Surrogate-model predictions

surrogate HSE gives Y on Zr's site next to interstitial vanadium (V, which isn't a vacancy) in monoclinic ZrO2 (P21/c) a binding energy (positive if they attract) (between neutral defects) of 3.98 eV.
ML-predicted HSE06 predicts that the Cl_O-Fe_Al pair in α-Al2O3 has an association energy for Cl_O(+1) + Fe_Al(0) → Cl_O–Fe_Al(+1) of 0.38 eV.
ML-predicted HSE06 gives the first-neighbour pair formed by the Ti-on-Si substitution and substitutional Ga on the Si site in β-Si3N4 an energy gain upon Ga_Si(-1) + Ti_Si(-1) → Ga_Si–Ti_Si(-2) of -0.65 eV.
ML-predicted HSE06 gives a nearest-neighbor pair of a Ta atom occupying a Ga site and P on the N site in wurtzite GaN a pair binding energy for a Fermi level at the conduction band's bottom of 0.33 eV.
estimated HSE06 gives an extra N atom between lattice sites in the first coordination shell of substitutional Cd on the In site in crystalline InGaZnO4, with Ga and Zn ordered in rows an association energy for Cd_In(-1) + N_i(0) → Cd_In–N_i(-1) of 0.14 eV.
ML-predicted r2SCAN gives Br substituting Cu and migrating via a Cu vacancy in fcc Cu an energy barrier for diffusion (excluding formation) of 0.92 eV.
estimated HSE06 predicts that a complex of Lu on the Si sublattice and Sn substituting for Si at nearest-neighbour separation in α-quartz SiO2 has a binding energy associated with Lu_Si(-1) + Sn_Si(0) → Lu_Si–Sn_Si(-1) of -0.14 eV.
ML-HSE06 predicts that zirconium on the gallium site beside a zinc atom occupying a gallium site in zinc-blende GaP has a neutral binding energy of 2.26 eV.
ML-estimated HSE06 gives P on La's site next to Sr on La's site in hexagonal La2O3 a binding energy for all-neutral constituents of 2.95 eV.
surrogate HSE06 gives interstitial Na next to interstitial O in cubic Sc2O3 a pair binding energy (Na_i(+1) + O_i(-2) → Na_i–O_i(-1)) of 0.88 eV.
surrogate r2SCAN gives tungsten migration by the interstitial mechanism in GeO2 (P42/mnm) (rutile, charge +4) a hopping barrier for long-range diffusion of 2.18 eV.
estimated HSE06 predicts that Ca on Ti's site next to interstitial C in anatase TiO2 (I41/amd) has a binding energy (positive if they attract) (Fermi level at the host's own trapped hole's level) of -0.53 eV.
ML-HSE06 predicts that an oxygen interstitial beside magnesium at an aluminum site in wurtzite AlN has an energy released by the reaction Mg_Al(0) + O_i(0) → Mg_Al–O_i(0) of 0.99 eV.
estimated HSE06 predicts that the Al-on-B substitution adjacent to a single Cu interstitial in hexagonal BN has a binding energy (positive if they attract) (Al_B(0) + Cu_i(0) → Al_B–Cu_i(0)) of 1.67 eV.
ML-HSE06 predicts that the first-neighbour pair formed by interstitial Ni and one Hf atom in place of a host Ga atom in β-Ga2O3 has a binding energy for Hf_Ga(+1) + Ni_i(+2) → Hf_Ga–Ni_i(+3) of -0.95 eV.
ML-estimated HSE06 gives interstitially diffusing He, q = 0 in AlAs (zinc-blende) a migration barrier of 0.81 eV.
estimated HSE06 gives Be on Zn's site next to W on Zn's site in zinc-blende ZnTe a binding energy of the neutral pair of 0.12 eV.
estimated HSE06 gives the V_S-Be_i complex in tungstenite (WS2) (P63/mmc) (remark: shallow levels aren't counted) a transition level above valence band (0/-1) of 1.5 eV.
ML-estimated HSE06 predicts that Ag substituting for C next to Ga replacing a C atom in 4H-SiC (remark: shallow levels aren't counted) has a position of the -1/-2 level above the VBM of 1.93 eV.
ML-HSE06 gives the B_Be-N_O pair in bromellite (BeO) a binding energy (positive if they attract) (Fermi level at mid-gap) of 2.09 eV.
ML-estimated r2SCAN predicts that Ar_i with charge 0 in hafnon, HfSiO4 has a migration barrier of 0.14 eV.
ML-estimated HSE06 predicts that B on Zr's site next to Sc on Hf's site in HfZrO4 (Pc) (an ordered alloy) (remark: shallow levels aren't counted) has a -2/-3 charge-state transition energy above the VBM of 5.44 eV.
estimated HSE06 predicts that Na replacing a Hf atom beside In substituting for Hf in polar orthorhombic HfO2 (remark: shallow levels aren't counted) has a -2/-4 ionization level above the VBM of 1.89 eV.
ML-estimated r2SCAN gives Pt in interstitial configuration, q = 0 in CaF2 (Fm-3m) (fluorite-type) a migration barrier of 1.06 eV.
surrogate HSE06 gives a complex of Hf occupying one In site and an extra Cr atom between lattice sites at nearest-neighbour separation in bixbyite In2O3 a complex binding energy, Hf_In(+1) + Cr_i(+2) → Hf_In–Cr_i(+3) of -0.71 eV.
ML-HSE06 predicts that Si on the Cu sublattice and O substituting for Cu side by side in Cu2O (Pn-3m) (remark: shallow levels aren't counted) has a ε(+1/0) above the valence band maximum of 0.7 eV.
estimated r2SCAN predicts that the La_Ti–V_Ti complex in TiC (rock-salt) has a migration barrier of 5.18 eV.
ML-estimated HSE06 predicts that vacancy-mediated vanadium diffusion on the Si sublattice in diamond-cubic Si (+1 charge state) has a migration barrier of 1.63 eV.
ML-estimated r2SCAN gives Hf substituting Y and migrating via a Y vacancy in charge state -2 in rhombohedral YOF a migration barrier of 3.34 eV.
ML-HSE06 predicts that one Zn atom in place of a host Sn atom in the first coordination shell of the Ta-on-Sn substitution in litharge-type SnO (remark: shallow levels aren't counted) has a transition level above valence band (+1/0) of 0.13 eV.
estimated HSE06 gives a nearest-neighbor pair of substitutional nitrogen on the phosphorus sublattice and chlorine on the phosphorus site in zinc-blende InP (F-43m) a pair binding energy for a Fermi level at the conduction band's bottom of 0.27 eV.
ML-HSE06 gives Ga on Ce's site next to interstitial K in ceria (CeO2) a binding energy (positive if they attract) (Ga_Ce(-2) + K_i(+1) → Ga_Ce–K_i(-1)) of 0.95 eV.